compound; method; remark; result
InGaAs (In content 50%)/InAlP (In content 93.75%) interface (substrate: InAs(001)); ML-HSE06+SOC; this method failed a lab check; valence band offset of In0.5Ga0.5As with respect to In0.9375Al0.0625P 0.40 eV
InGaAs (In content 56.25%)/Zn0.1875Cd0.1875Mg0.625S0.3125Se0.6875 interface (substrate: GaAs(001)); ML-HSE06+SOC; this method failed a lab check; valence band offset of In0.5625Ga0.4375As with respect to Zn0.1875Cd0.1875Mg0.625S0.3125Se0.6875 1.67 eV
InAs0.0625P0.9375/Cd0.375Mg0.625S0.125Se0.875 on InP(001); ML-HSE06+SOC; this method failed a lab check; valence band offset of InAs0.0625P0.9375 with respect to Cd0.375Mg0.625S0.125Se0.875 0.96 eV
InAsSb (Sb content 6.25%)/AlAsSb (Sb content 56.25%) interface (substrate: GaSb(001)); ML-HSE06+SOC; this method failed a lab check; valence band offset of InAs0.9375Sb0.0625 with respect to AlAs0.4375Sb0.5625 0.02 eV
In0.8125Al0.125Ga0.0625Sb/GaAsP (P content 12.5%) interface (substrate: In0.75Ga0.25Sb(001)); ML-HSE06+SOC; this method failed a lab check; valence band offset of In0.8125Al0.125Ga0.0625Sb with respect to GaAs0.875P0.125 -0.06 eV
AlGaAs (Al content 12.5%)/In0.5Al0.5As0.625P0.375 interface (substrate: InAs(001)); ML-HSE06+SOC; this method failed a lab check; valence band offset of Al0.125Ga0.875As with respect to In0.5Al0.5As0.625P0.375 0.45 eV
GaAs/AlGaP (Al content 75%) interface (substrate: GaP(001)); ML-HSE06+SOC; this method failed a lab check; valence band offset of GaAs with respect to Al0.75Ga0.25P 1.18 eV
GaAsP (P content 37.5%)/InAlP (In content 6.25%) interface (substrate: GaAs(110)); ML-HSE06+SOC; this method failed a lab check; valence band offset of GaAs0.625P0.375 with respect to In0.0625Al0.9375P 0.78 eV
GaSb/AlGaAs (Al content 75%) interface (substrate: GaAs(001)); ML-HSE06+SOC; this method failed a lab check; valence band offset of GaSb with respect to Al0.75Ga0.25As 1.61 eV
MgS0.125Se0.875/In0.5Al0.5P on In0.375Al0.625As(001); ML-HSE06+SOC; this method failed a lab check; valence band offset of MgS0.125Se0.875 with respect to In0.5Al0.5P -1.28 eV
InGaSb (In content 12.5%)/GaAsP (P content 6.25%) interface (substrate: GaSb(001)); ML-HSE06+SOC; this method failed a lab check; valence band offset of In0.125Ga0.875Sb with respect to GaAs0.9375P0.0625 0.28 eV
AlAsP (P content 25%)/AlGaP (Al content 25%) interface (substrate: GaAs(001)); ML-HSE06+SOC; this method failed a lab check; valence band offset of AlAs0.75P0.25 with respect to Al0.25Ga0.75P -0.22 eV
InGaP (In content 43.75%)/AlAsP (P content 6.25%) interface (substrate: GaAs(001)); ML-HSE06+SOC; this method failed a lab check; valence band offset of In0.4375Ga0.5625P with respect to AlAs0.9375P0.0625 0.12 eV
InAsP (P content 75%)/InGaP (In content 87.5%) interface (substrate: GaSb(110)); ML-HSE06+SOC; this method failed a lab check; valence band offset of InAs0.25P0.75 with respect to In0.875Ga0.125P 0.02 eV
In0.6875Al0.25Ga0.0625P/GaAs interface (substrate: InP(001)); ML-HSE06+SOC; this method failed a lab check; valence band offset of In0.6875Al0.25Ga0.0625P with respect to GaAs -0.63 eV
Zn0.625Cd0.375S/Zn0.875Mg0.125S0.5Se0.5 on GaAs(001); ML-HSE06+SOC; this method failed a lab check; valence band offset of Zn0.625Cd0.375S with respect to Zn0.875Mg0.125S0.5Se0.5 -0.28 eV
InGaAs (In content 25%)/Si interface (substrate: Ge(110)); ML-HSE06+SOC; this method failed a lab check; valence band offset of In0.25Ga0.75As with respect to Si 0.21 eV
InP/In0.3125Al0.5Ga0.1875As interface (substrate: In0.25Ga0.75As(001)); ML-HSE06+SOC; this method failed a lab check; valence band offset of InP with respect to In0.3125Al0.5Ga0.1875As -0.13 eV
GaAs0.625P0.375/AlAs on GaAs(001); ML-HSE06+SOC; this method failed a lab check; valence band offset of GaAs0.625P0.375 with respect to AlAs 0.48 eV
Al0.9375Ga0.0625As0.875P0.125/AlP interface (substrate: GaAs(110)); ML-HSE06+SOC; this method failed a lab check; valence band offset of Al0.9375Ga0.0625As0.875P0.125 with respect to AlP 0.35 eV
CdSSe (Se content 81.25%)/In0.8125Al0.1875As0.5P0.5 interface (substrate: InP(001)); ML-HSE06+SOC; this method failed a lab check; valence band offset of CdS0.1875Se0.8125 with respect to In0.8125Al0.1875As0.5P0.5 -0.52 eV
InGaAs (In content 25%)/AlP interface (substrate: ZnSe0.75Te0.25(110)); ML-HSE06+SOC; this method failed a lab check; valence band offset of In0.25Ga0.75As with respect to AlP 0.89 eV
In0.8125Al0.1875As/In0.6875Al0.1875Ga0.125As on InP(110); ML-HSE06+SOC; this method failed a lab check; valence band offset of In0.8125Al0.1875As with respect to In0.6875Al0.1875Ga0.125As 0.05 eV
InGaP (In content 50%)/AlAs0.3125P0.5Sb0.1875 interface (substrate: GaAs(001)); ML-HSE06+SOC; this method failed a lab check; valence band offset of In0.5Ga0.5P with respect to AlAs0.3125P0.5Sb0.1875 -0.11 eV